To the reader: each result here is what a machine-learned model estimates the named functional would give, not a calculation or measurement. Some random noise has been added.

The value we adopt for the ML-HSE06 neutral complex binding energy of an interstitial Cr atom directly beside the Ni_Zn substitutional defect in zinc-blende ZnTe is about 1.5 eV.
With exchange and correlation described by ML-HSE06, the neutral-pair binding energy for an empty Ge lattice site adjacent to Mo substituting for Ge in quartz-type GeO2 is 3.8 eV.
Within the ML-HSE06 approximation, the pairing energy (isolated neutral defects minus neutral pair, positive if bound) for a complex of the Sc_i defect and the Na_Hf substitutional defect at nearest-neighbour separation in hafnon, HfSiO4 takes the value about 10.21 eV.
For one Fe atom in an interstitial position and one Re atom in place of a host Cu atom side by side in cuprite Cu2O, ML-HSE06 gives the pairing energy (isolated neutral defects minus neutral pair, positive if bound) as 2.4 eV.
In ML-HSE06, the pairwise binding energy associated with InGaZnO4 (P2/m) with a single Sb atom replacing Ga sitting right next to the W interstitial (remark: all defects neutral) is 0.2 eV.
Using ML-HSE06, we find that the pair binding energy (energy of the isolated neutral defects minus that of the neutral pair) for substitutional Bi on the O site next to a single S interstitial in bixbyite Y2O3 is 1.9 eV.
Entry for an extra C atom between lattice sites next to P occupying one Sn site in SnO2: ML-HSE06 neutral-pair binding energy = about 3.9 eV.
ML-HSE06 predicts the defect-pair binding energy for the first-neighbour pair formed by N at a site normally held by O and one Te atom in place of a host O atom in hafnon, HfSiO4 (remark: all defects neutral) to be 0.69 eV.
For the nearest-neighbour configuration of a single Se atom replacing O and a single vanadium interstitial in bixbyite Y2O3 (remark: all defects neutral), the binding energy expected from ML-HSE06 is 0.0 eV.
